Estimates from a network trained on simulations for real and hypothetical materials (not first-principles results).

At the ML-r2SCAN level, HfNiPt [P63/mmc] shows an estimated band gap of 0.00 eV.
At the ML-r2SCAN+rVV10 with HSE06 band edges level, Pnma Sr2Ge(100) on I-42d CuGaS2(110) shows a valence offset (film less substrate) of 0.92 eV.
According to ML-r2SCAN+rVV10, Ba2ZnSb2 (011) on top of cubic CdS (110) (remark: this method failed a lab check) has a work of separation of 0.79 J/m².
At the ML-r2SCAN+rVV10 with HSE06 band edges level, a Rh (110)/Sr3BiN (100) stack (remark: this method failed a lab check) shows an electron barrier of 0.60 eV.
At the ML-RPBE level, the (001) surface of CoTiAu5 [I-4m2] shows an adsorption energy of H by RPBE of 0.25 eV.
At the ML-PBEsol level, the HoPt2(201) surface [Cmmm] shows a work function of 4.09 eV.
According to ML-r2SCAN, RbYMo2O8 [P-3m1] has a formation energy of -2.62 eV/atom.
According to ML-r2SCAN+U, CoY3O6 [P21/c] has a mean electron effective mass of 8.1 m_e.